These calculated values have been blurred a little, so none is exact

approximate HSE06 gives the Bi-Bi pair (Bi_Si–Bi_Si) in elemental silicon a (+/0) donor level below the conduction band of 0.06 eV.
approximate HSE06 gives the Mg-Ge pair (Mg_Si–Ge_Si) in beta-trisilicon tetranitride (remark: Ge_Si–Mg_Si(-2) is lower with its parts further apart; Ge_Si–Mg_Si(-4) has rearranged away from the named sites; some electrons of Ge_Si–Mg_Si(-4) may be the host's own; Ge_Si–Mg_Si(-4) may not be converged) a (2-/4-) transition level below the conduction band of 0 eV.
approximate HSE06 gives the vacancy-Ti pair (V_Hf–Ti_Hf) in ferroelectric orthorhombic hafnium dioxide (remark: Ti_Hf–v_Hf(-4) may not be converged; Ti_Hf–v_Hf can rearrange into a lower defect) a (2-/4-) transition level below the conduction band of 4.14 eV.
approximate HSE06 predicts that the N-P pair (N_i–P_Si) in 4H-carborundum (P63mc) has a (2+/+) double donor level below the conduction band of 3.26 eV.